Surrogate-model predictions

Compound, Symmetry, System, Functional, Result
hexagonal La2O3, -, one Al atom in place of a host La atom directly beside substitutional Sn on the La site, surrogate HSE06, pair binding energy (Al_La(0) + Sn_La(-3) → Al_La–Sn_La(-3)) 0.35 eV
o-HfO2, Pca21, nearest-neighbor pair of niobium in place of one hafnium atom and substitutional calcium on the hafnium sublattice, ML-HSE06, association energy for Ca_Hf(-2) + Nb_Hf(-1) → Ca_Hf–Nb_Hf(-3) -0.23 eV